These calculated values have been blurred a little, so none is exact.

The (2+/4+) thermodynamic transition level above the valence band edge that approximate PBE0 assigns to C<sub>O</sub>-Sr<sub>Hf</sub> in ordered Hf<sub>0.5</sub>Zr<sub>0.5</sub>O<sub>2</sub> (Pc, long-range-ordered alloy) (remark: C_O–Sr_Hf(+4) may not be converged; the host may rearrange around C_O–Sr_Hf(+2)) is 2.68 eV.
The approximate PBE0 result for the (0/2+) thermodynamic transition level above the valence band edge of N<sub>O</sub>-Sr<sub>Zr</sub> in baddeleyite (zirconium oxide) (remark: N_O–Sr_Zr(0) has rearranged away from the named sites; the host may rearrange around N_O–Sr_Zr(0)) is about 2.30 eV.
For N<sub>O</sub>-V<sub>O</sub> in β-gallia, the (+/2+) thermodynamic transition level above the valence band edge at the approximate r2SCAN level of theory is about 0.57 eV.
In approximate HSE06, the (2-/-) thermodynamic transition level above the valence band edge associated with Au<sub>Si</sub>-Ge<sub>Si</sub> in elemental silicon-I (remark: at or just beyond a band edge in HSE06) is about 1.02 eV.
Here the (2-/-) thermodynamic transition level above the valence band edge for Li<sub>Ga</sub>-Mn<sub>Ga</sub> in hexagonal gallium(III) nitride is given by approximate r2SCAN as about 1.1 eV.
The approximate PBE0 (4-/0) thermodynamic transition level above the valence band edge for Ca<sub>La</sub>-V<sub>La</sub> in rhombohedral perovskite lanthanum aluminum oxide (remark: the host may rearrange around Ca_La–v_La(0); Ca_La–v_La(-4) may not be converged) is about 1.5 eV.
If approximate r2SCAN is used for Li<sub>Ga</sub>-N<sub>O</sub> in β-gallia (remark: Li_Ga–N_O(+5) has rearranged away from the named sites; the host may rearrange around Li_Ga–N_O(+5); Li_Ga–N_O(+5) may not be converged), the resulting (3+/5+) thermodynamic transition level above the valence band edge is about 0.3 eV.
Using approximate HSE06, we find that the (6-/4-) thermodynamic transition level above the valence band edge for Sn on Hf's site next to a vacancy of Hf in monoclinic HfO2 (P21/c) (remark: Sn_Hf–v_Hf(-4) may not be converged; some electrons of Sn_Hf–v_Hf(-6) may be the host's own; Sn_Hf–v_Hf(-6) may not be converged; Sn_Hf–v_Hf can rearrange into a lower defect; the host may rearrange around Sn_Hf–v_Hf(-6)) is 4.90 eV.
If approximate HSE06 is used for N<sub>O</sub>-P<sub>Si</sub> in zirconium orthosilicate (I4<sub>1</sub>/amd) (remark: N_O–P_Si(+6) may not be converged; N_O–P_Si(+5) may not be converged; the host may rearrange around N_O–P_Si(+5)), the resulting (5+/6+) thermodynamic transition level above the valence band edge is 0.19 eV.
Within approximate r2SCAN, the (-/0) thermodynamic transition level above the valence band edge for Re<sub>W</sub>-V<sub>W</sub> in 2H-tungsten(IV) selenide (P6<sub>3</sub>/mmc) comes to 0.2 eV.
For B<sub>Si</sub>-Ga<sub>Si</sub> in 4H-carborundum (P6<sub>3</sub>mc), the approximate r2SCAN (-/0) thermodynamic transition level above the valence band edge is about 0.78 eV.
